Task: estimate the ML-HSE06 hybrid DFT result for ScSrAu4 (P4/mmm).
Answer: estimated energy band gap 0.00 eV

Q: What does ML-HSE06 hybrid DFT give for orthorhombic CsRbPtSe₂ (Imm2, orthorhombic)?
A: The estimated energy band gap is 2.10 eV.

Task: estimate the ML-HSE06 hybrid DFT result for triclinic In₂Ge₃Te₅AuSe₃ (P1, triclinic).
Answer: estimated energy band gap 0.20 eV

Task: estimate the ML-HSE06 hybrid DFT result for orthorhombic SrHgS₂ (Pmc2₁, orthorhombic).
Answer: estimated energy band gap 1.96 eV

Task: estimate the ML-HSE06 hybrid DFT result for orthorhombic Na₂NiInF₇ (Pnma, orthorhombic).
Answer: estimated energy band gap 5.41 eV

Task: estimate the ML-HSE06 hybrid DFT result for Tl2SnGeSe4 (I-42m).
Answer: estimated energy band gap 0.88 eV

Q: What does ML-HSE06 hybrid DFT give for triclinic Gd₁₆Fe₄Se₉S₃ (P1, triclinic)?
A: The estimated energy band gap is 0.00 eV.

Task: estimate the ML-HSE06 hybrid DFT result for tetragonal (H₃O)CdCl₃ (I422, tetragonal).
Answer: estimated energy band gap 4.85 eV

Q: What does ML-HSE06 hybrid DFT give for monoclinic C₈H₂O₄Y₄ (P2₁/c, monoclinic)?
A: The estimated energy band gap is 2.92 eV.

Q: What does ML-HSE06 hybrid DFT give for cubic Ra₂AmNbO₆ (Fm-3m, cubic)?
A: The estimated energy band gap is 2.65 eV.

Task: estimate the ML-HSE06 hybrid DFT result for monoclinic RbPtIO₆ (Pm, monoclinic).
Answer: estimated energy band gap 3.28 eV

Q: What does ML-HSE06 hybrid DFT give for MnCr3Te8 (C2/m)?
A: The estimated energy band gap is 0.00 eV.